1. tetragonal La2Ti2As4Ir2PdAu3 [#115]: ML-r2SCAN meta-GGA energy of formation -0.8 eV per atom
2. tetragonal Ni3Si(102) surface [#82]: ML-r2SCAN meta-GGA surface energy 2.1 J/m²
3. Ag, dilute-limit Fe incorporation: ML-r2SCAN meta-GGA heat of solution from its element 1.2 eV
4. tetragonal CaLa10V6Ga4Ni(110) surface [#123]: ML-r2SCAN meta-GGA work function 2.8 eV
5. orthorhombic Y2HfGe2 [#71]: ML-r2SCAN meta-GGA plasma frequency 2.9 eV
6. monoclinic K2Mg3F8 [#12]: ML-HSE06 hybrid DFT estimated band gap 8.7 eV
7. trigonal EuZnIO6(2-1-11) surface [#149]: ML-r2SCAN meta-GGA ionization potential 6.8 eV
8. hexagonal Y10Ga2Sn2Sb3 [#187]: ML-r2SCAN+rVV10 estimated band gap 0.0 eV
9. orthorhombic CsRbNa2HfO4 [#41]: ML-r2SCAN+rVV10 hole mass 5 m_e
10. rhombohedral Al2B(10-17) surface [#166]: ML-r2SCAN meta-GGA surface energy 1.2 J/m²
11. largely disordered IrMo/a-ZrO2 gate stack: ML-r2SCAN meta-GGA (remark: a learned potential made the glass) unrelaxed work of separation 3.2 J/m²
12. tetragonal Rb3Al2GaTe6 [#114], barium at the rubidium position, growth conditions most conducive to defect formation: ML-r2SCAN+rVV10 with HSE06 band edges (remark: further charges may be stable) formation energy with Fermi level in mid gap 0.3 eV